Surrogate-model predictions

Compound  Method  Remark  Separation work [J/m^2]
HfC(100)/Cu3PSe4(110)  ML-predicted r2SCAN+rVV10  this method failed a lab check: work of separation  1.2
P-3m1 MgI2(0001) on I-42d SiO2(001)  ML-predicted r2SCAN+rVV10  -  0.2
SiC2N4(111)/InSb(111)A  ML-predicted r2SCAN+rVV10  -  1
K2PtCl6(100)/BaS3(001)  ML-predicted r2SCAN+rVV10  -  0.3